None of the values below was calculated or measured; each is a machine-learned estimate of what the named method would yield. Some random noise has been added.

ML-predicted HSE06 puts the complex binding energy (sum of the two neutral formation energies minus that of the neutral pair) for the nearest-neighbour configuration of F at an interstitial site and an empty As lattice site in zinc-blende GaAs at 3.2 eV.
With exchange and correlation described by ML-predicted HSE06, the cluster binding energy (isolated neutral vacancy and dopants minus the neutral cluster) for a vacancy whose nearest neighbours include two Zn and one Ge in Si is about 3.8 eV.
Question: For interstitial B attached to a complex of one vacancy and three Zn on adjoining lattice sites in Ge (Fd-3m), what is the interstitial detachment energy (cost of moving the added interstitial far from the cluster, all species neutral) in ML-predicted HSE06? Answer: 3.1 eV.
The predicted neutral-pair binding energy (positive when the pair is more stable than its separate neutral parts) for a single S interstitial directly beside an interstitial B atom in SiGe, using ML-predicted HSE06, is 1.94 eV.
Applied to the Mg(0001)/rhombohedral MoB2-type MoB2(10-14) boundary decorated with Ti at 1/2 monolayer coverage (remark: not checked against measurements), ML-predicted r2SCAN gives the work of separation after relaxation as about 2.3 J/m².
With the ML-predicted HSE06 functional, the pair binding energy (neutral charge states, negative if unbound) for substitutional N on the Si site adjacent to N at an interstitial site in SiGe (F-43m) works out to 1.48 eV.
The table lists the ML-predicted HSE06 neutral-state binding energy for a substitutional Ca atom and a single Ca atom replacing Ge on neighbouring sites in Ge (Fd-3m) as 2.49 eV.
In ML-predicted r2SCAN+rVV10, the relaxed separation work (lower of the values for leaving the impurity on the film or on the substrate) associated with Rh(111) on LaAlO3(10-10) (rhombohedral perovskite structure) with an amount of Cl equivalent to 0.46 ML trapped beneath the film (remark: this method failed a lab check: a work of adhesion's change between two substrates) is 0.6 J/m2.
For Ir(111) on wurtzite-type GaN(10-10) with Cl impurities at 1.2e15 cm⁻² between them (remark: not checked against measurements), ML-predicted r2SCAN gives the relaxed adhesion energy (work per area to split the interface, minimized over which surface keeps the impurity) as about 0.77 J/m2.
The ML-predicted HSE06 prediction for the binding energy (energy released when two neutral defects form a neutral pair) of the B interstitial next to the O_i defect in AlAs is 3.4 eV.
The ML-predicted HSE06 result for the defect binding energy (pair and separate parts all uncharged, positive means bound) of substitutional As on the Si site and one C atom in an interstitial position on neighbouring sites in SiGe, ordered as zinc blende (the real alloy is random) is about 0.44 eV.
In ML-predicted r2SCAN, the interfacial segregation energy (energy at the preferred interface site, taking the semiconductor interior as zero) associated with Zr at an interstitial site at the plane of contact between Ni2P and Ge(111) (remark: an idealized interface) is -4.35 eV.
ML-predicted r2SCAN puts the relaxed film-substrate work of separation for Mo(110)/rock salt-type KCl(001) with P at a coverage of 1/3 ML between film and substrate (remark: not checked against measurements) at about 0.1 J/m².
In the case of W(110) on molybdenum disilicide-type WSi2(101) with 9.3 atoms/nm² of O between them (remark: this method has passed no lab check, and failed one on pairs that react), the relaxed separation energy per unit area from ML-predicted r2SCAN+rVV10 is about 1.7 J/m2.
System: hexagonal La2O3 with one Fe atom in an interstitial position sitting right next to Na on the La sublattice (remark: all defects neutral); functional: ML-predicted HSE06; pair binding energy: 5.2 eV.
When the Rh(111)/FeB-type TiSi(110) stack with 13.5 atoms of Cr per square nanometre between the layers (remark: not checked against measurements) is treated with ML-predicted r2SCAN, the relaxed adhesion energy (work per area to split the interface, minimized over which surface keeps the impurity) is 4.4 J/m2.
